ML estimates for real and hypothetical materials.

Calculations on ScPtSb(110) on a ZnFe$_2$O$_4$(110) substrate with ML-r²SCAN+rVV10 with HSE06 band edges yield a VBM of ScPtSb relative to ZnFe$_2$O$_4$ of 2.2 eV.